Estimates, from a fitted model

Columns: ML-estimated phononic thermal conductivity [W/(m K)]; ML-estimated ΔH_f [eV/atom]
Dy3Co0.8Si3.2 is 5.1 -0.8
Na3 O1 P1 Se3 is 0.59 -1.2
Hg0.94Cd0.06S is 0.56 -0.28
Bi2 Ca2 Eu1 is 2.2 -1.1
RhFeGa6 (Pm-3m) is 1.7 -0.34
As2 Ba1 Mg2 is 5.1 -1.1
Bi6 Ca5 Ga2 is 0.9 -0.71
CePt3B0.36Si0.64 is 3.3 -1.0
AlTe2Au is 1.1 -0.39
Ce0.91Fe3.6Ni0.4Sb11.97 (Im-3) is 1.4 -0.23
Ag0.95InZn0.05Se2 is 0.47 -0.47
Fe1 Sb2 Se1 is 2.9 -0.25
Ag0.92InZn0.08Se2 is 0.42 -0.47
Co1 H6 Na4 is 2.8 -0.26
Ca1 Sb2 Sr2 is 1.4 -1.1
Ag2 Ge1 Mn1 Te4 is 0.66 -0.21
cubic Ta0.162NiRh0.648Sb (F-43m) is 2.5 -0.40
Al2 Ba5 Sb6 is 0.79 -1.0
Ca0.384Eu0.576Fe4Sb11.94 is 1.4 -0.21
RuPdSn6 is 1.3 -0.28
As2Pt0.99Rh0.01 (Pa-3) is 18 -0.61
CuIn0.5Al0.5Te2 is 4.3 -0.40
Hf1 Sb3 is 2.9 -0.44
orthorhombic Ca5 Ga2 Sb6 (Pbam) is 1.3 -0.9
Ba2Sr1.2Eu1.8As4 is 1.0 -1.3
O3 Si1 Y1 is 7.3 -3.5
MnSi2 is 12 -0.28
As2 Cu1 Hf1 is 4.1 -0.65
O1 Se1 Ti1 is 3.8 -2.2
Ge1 Ho1 Ni1 is 3.8 -0.8
Mg6 S8 Se6 Si3 Sn2 is 1.8 -1.1
Ba1 Bi2 Ca2 is 2.0 -1.1